Machine-learning estimates, not calculations

ML-r2SCAN+rVV10 gives cubic iron(110) with a cubic bismuth ruthenate (110) overlayer an interface separation energy of 3.16 J/m².

ML-r2SCAN+rVV10 gives hexagonal dihafnium sulfide (10-12) with a monoclinic molybdenum ditelluride (001) overlayer an interface separation energy of 1.84 J/m².

ML-r2SCAN+rVV10 gives Fm-3m Al(110) on P21/m TaSe3(10-2) an interface separation energy of 0.96 J/m².

ML-r2SCAN+rVV10 predicts that cubic niobium-tin(100) with a tetragonal Nb3Si(100) overlayer has an interface separation energy of 4.72 J/m².

ML-r2SCAN+rVV10 predicts that cubic PtIn2(111) with a tetragonal molybdenum dioxide (100) overlayer has an interface separation energy of 0.87 J/m².

ML-r2SCAN+rVV10 gives Pm-3m ScPd3(100) on Fm-3m Rh(111) an interface separation energy of 4.35 J/m².

ML-r2SCAN+rVV10 gives tetragonal TaRu(101) with an orthorhombic zirconium disilicide (001) overlayer an interface separation energy of 4.02 J/m².

ML-r2SCAN+rVV10 predicts that tetragonal lead fluorobromide (001) with a cubic potassium telluride (111) overlayer has an interface separation energy of 0.17 J/m².

ML-r2SCAN+rVV10 predicts that Fm-3m ScS(100) on Im-3m V(100) has an interface separation energy of 2.16 J/m².

ML-r2SCAN+rVV10 gives Fm-3m DyH2(111) on Fm-3m PtIn2(110) an interface separation energy of 1.7 J/m².

ML-r2SCAN+rVV10 predicts that cubic zirconia(110) with a cubic lithium(100) overlayer (remark: this method failed a lab check: work of separation) has an interface separation energy of 1.53 J/m².

ML-r2SCAN+rVV10 predicts that cubic barium sulfide (100) with a hexagonal cobalt(0001) overlayer (remark: this method failed a lab check: work of separation) has an interface separation energy of 1 J/m².

ML-r2SCAN+rVV10 predicts that P6/mmm YGa2(0001) on P4132 Ta3Al2C(110) has an interface separation energy of 2.98 J/m².

ML-r2SCAN+rVV10 predicts that monoclinic vanadium pentoxide (001) with a hexagonal niobium disilicide (10-10) overlayer (remark: this method failed a lab check: work of separation) has an interface separation energy of 2.62 J/m².

ML-r2SCAN+rVV10 gives orthorhombic scandium digermanide (010) with a cubic iron(110) overlayer an interface separation energy of 3.45 J/m².

ML-r2SCAN+rVV10 predicts that Fddd TiGe2(111) on P63/mmc Cr2AlC(0001) has an interface separation energy of 3.82 J/m².

ML-r2SCAN+rVV10 gives hexagonal niobium diselenide (0001) with a hexagonal lutetium(0001) overlayer an interface separation energy of 3.67 J/m².

ML-r2SCAN+rVV10 predicts that monoclinic Lu2WO6(001) with a cubic indium monotelluride (110) overlayer (remark: this method failed a lab check: work of separation) has an interface separation energy of 0.78 J/m².

ML-r2SCAN+rVV10 gives tetragonal barium tungstate (112) with a cubic SrN2O6(100) overlayer an interface separation energy of 0.77 J/m².

ML-r2SCAN+rVV10 predicts that hexagonal LiPd(10-10) with a trigonal tantalum hemicarbide (10-10) overlayer has an interface separation energy of 4.24 J/m².

ML-r2SCAN+rVV10 predicts that trigonal CuScS2(11-20) with a cubic ZrCoBi(110) overlayer has an interface separation energy of 1.37 J/m².

ML-r2SCAN+rVV10 predicts that P-62m TaN(11-20) on C2/m Al2O3(100) (remark: this method failed a lab check: work of separation) has an interface separation energy of 1.24 J/m².

ML-r2SCAN+rVV10 predicts that cubic cadmium selenide (110) with a cubic niobium carbide (100) overlayer (remark: this method failed a lab check: work of separation) has an interface separation energy of 0.7 J/m².

ML-r2SCAN+rVV10 gives cubic AuZn(111) with an orthorhombic AuSn4(001) overlayer an interface separation energy of 1.49 J/m².

ML-r2SCAN+rVV10 gives P4/mmm CoPt(100) on P63/mmc Ti2AlC(0001) an interface separation energy of 5.24 J/m².

ML-r2SCAN+rVV10 predicts that cubic NbRh3(110) with a hexagonal tantalum disilicide (10-10) overlayer has an interface separation energy of 5.33 J/m².

ML-r2SCAN+rVV10 predicts that CuZn(110) deposited on N-terminated tantalum nitride (10−12) (tungsten carbide type) (remark: this method has passed no lab check, and failed one on pairs that react) has a work of interfacial separation per unit area of 1.76 J/m².

ML-r2SCAN+rVV10 gives Pm-3m NiAl(110) on P31c Ge3N4(10-10) (remark: this method failed a lab check: work of separation) an interface separation energy of 2.35 J/m².

ML-r2SCAN+rVV10 gives orthorhombic barium zinc fluoride (010) with a cubic Ca3SnO(110) overlayer an interface separation energy of 0.68 J/m².

ML-r2SCAN+rVV10 predicts that monoclinic dicopper tin trisulfide (010) with a cubic NdHg(110) overlayer (remark: this method failed a lab check: work of separation) has an interface separation energy of 2.32 J/m².

ML-r2SCAN+rVV10 gives tetragonal iridium oxide (110) with a tetragonal SrGa4(112) overlayer an interface separation energy of 2.97 J/m².

ML-r2SCAN+rVV10 gives cubic magnesium scandium sulfide (100) with a hexagonal Ti2GaN(0001) overlayer (remark: this method failed a lab check: work of separation) an interface separation energy of 2.3 J/m².